Surrogate-model predictions

Crystal & Space group & System & Method & Migration barrier [eV] \\
\hline
aluminium arsenide (AlAs) & - & F–vacancy pair moving on the As sublattice, +3 charge state & ML-predicted HSE06 hybrid DFT & 2.43 \\
bulk 2H-tungsten(IV) selenide & P6$_3$/mmc & Zr hopping between interstitial positions, +2 charge state & surrogate r2SCAN meta-GGA & 1.72 \\
zinc blende ZnS & F$\bar{4}$3m & Al hopping between interstitial positions, -1 charge state & estimated HSE06 hybrid DFT & 1.07 \\
garnet Y$_3$Al$_5$O$_{12}$ & Ia$\bar{3}$d & W hopping between interstitial positions, +3 charge state & ML-estimated HSE06 hybrid DFT & 1.64 \\
hcp cobalt metal & P6$_3$/mmc & O–vacancy pair moving on the Co sublattice & ML-r2SCAN meta-GGA & 0.75 \\
AlN & P63mc & Mg migration by the interstitial mechanism, wurtzite, charge 0 & estimated r2SCAN meta-GGA & 1.26 \\
tetragonal tin(II) oxide & P4/nmm & Si hopping between interstitial positions, neutral & surrogate HSE06 hybrid DFT & 0.91 \\
4H-carborundum & P6$_3$mc & Fe–vacancy pair moving on the Si sublattice, +1 charge state & ML-predicted r2SCAN meta-GGA & 5.02 \\
Sc2O3 & Ia-3 & S migration by the interstitial mechanism, bixbyite, charge -2 & ML-predicted HSE06 hybrid DFT & 1.86 \\
ZrO2 & P42/nmc & Si migration by the interstitial mechanism, tetragonal, charge +2 & surrogate r2SCAN meta-GGA & 1.76 \\
bixbyite diindium trioxide & Ia$\bar{3}$ & Ga hopping between interstitial positions, +3 charge state & ML-r2SCAN meta-GGA & 1.06 \\
Y2O3 & Ia-3 & Mn migration by the interstitial mechanism, bixbyite, charge 0 & estimated r2SCAN meta-GGA & 0.66 \\
gallium monoarsenide (GaAs) & - & vanadium hopping between interstitial positions, +3 charge state & ML-estimated HSE06 hybrid DFT & 1.34 \\
monoclinic hafnium(IV) oxide & P2$_1$/c & N hopping between interstitial positions, +3 charge state & ML-r2SCAN meta-GGA & 1.9 \\
corundum aluminum(III) oxide & R$\bar{3}$c & Fe hopping between interstitial positions, +4 charge state & estimated r2SCAN meta-GGA & 4.26 \\
wurtzite beryllium monoxide & P6$_3$mc & Ti hopping between interstitial positions, neutral & ML-estimated r2SCAN meta-GGA & 1.33 \\